Values estimated by a neural network for possibly hypothetical materials (not simulated directly)

crystal; symmetry; system; method; remark; result
amorphous Si0.71Zr0.18Al0.11OxNy (N/(N+O) = 0.05); -; -; ML-DFT (r2SCAN); a learned potential made the glass; zero-frequency dielectric constant 6.06
La2O2Te(101) (I4/mmm)/BN(100) (F-43m) stack; -; -; ML-r2SCAN+rVV10 with HSE06 band edges; -; valence band offset ΔEv (positive if lower in the substrate) 0.63 eV
amorphous Si0.66Al0.24Y0.1OxNy (N/(N+O) = 0.36); -; -; an ML model of a learned potential; -; density (d) 3.01 g/cm3
Ag2BeGeS4; I-4; Na on Be's site, in the growth that favours it most; ML-r2SCAN with HSE06 band edges; further charges may be stable; defect formation energy at mid-gap 0.66 eV
Pm-3m LaB6(111) on Fd-3m ZnGa2O4(100); -; -; ML-r2SCAN+rVV10 with HSE06 band edges; this method failed a lab check; Schottky barrier height for electrons 0.50 eV
Fm-3m LaTe(100) on I4/mmm Ba4Sb2O(001); -; -; ML-r2SCAN+rVV10; this method failed a lab check; work of interfacial separation 0.63 J m⁻²
tetragonal Ti10CrBi4Sb (titanium chromium bismuth antimonide); I422, No. 97; -; ML-DFT (r2SCAN); -; ΔHf -0.27 eV/atom
BP(110) (F-43m) covered by RuO2(100) (P42/mnm); -; -; ML-r2SCAN+rVV10; this method failed a lab check; work of interfacial separation 3.25 J m⁻²
cubic Ir-Rh-Al compound Ir2RhAl; Fm-3m, No. 225; (110) surface; ML-DFT (r2SCAN); -; workfunction 5.11 eV
Ba5Mg4Ta5CuPt; P2/m; -; ML-DFT (r2SCAN); -; intraband plasma frequency 2.35 eV
Sr2UTl2Cd2Te8Se6; C2/m; (010) surface; ML-r2SCAN+rVV10; -; VBM depth below vacuum 4.91 eV
LaSc0.75Y0.25O3/Ba0.5Ca0.5HfO3 interface, (001) orientation, at the in-plane lattice constant of BiInO3; -; -; an ML model of a dielectric-dependent hybrid + SOC; this method failed a lab check; conduction band offset ΔEc (positive if lower in the first layer) -0.84 eV